Note: every value here is a machine-learned estimate of the named method's result; none was calculated or measured. Some random noise has been added.

This section concerns interstitial W adjacent to Ni occupying one Si site in Si (Fd-3m), whose binding energy (energy released when two neutral defects form a neutral pair) in ML-HSE06 is 2.0 eV.
For reference, the ML-HSE06 pair binding strength (energy by which the neutral pair lies below its separate neutral constituents) for SiGe, ordered as zinc blende (the real alloy is random) containing Fe substituting for Si and Ga at a site normally held by Ge as nearest neighbours is about 0.4 eV.
For Bi at a site normally held by Ce paired with an interstitial Zr atom at nearest-neighbour distance in fluorite CeO2, ML-HSE06 gives the binding energy (separated minus paired, all defects neutral) as 1.8 eV.
ML-r2SCAN puts the interface segregation energy (referenced to the dopant inside the semiconductor, negative if the best interface site attracts it) for an extra Ag atom between lattice sites at the plane of contact between CuS2 and Si(110) (remark: an idealized interface) at -2.28 eV.
For substitutional Zn at the boundary between SiGe(110) and a film of Sc (remark: an idealized interface), we find the ML-r2SCAN dopant segregation energy to be about -1.3 eV.
The relaxed film-substrate work of separation obtained with ML-r2SCAN+rVV10 for the Na(110)-on-baddeleyite-type ZrO2(111) interface carrying a sheet density of 1.3e15 F atoms per cm² (remark: this method failed a lab check: a work of adhesion's change between two substrates) is 0.88 J/m2.
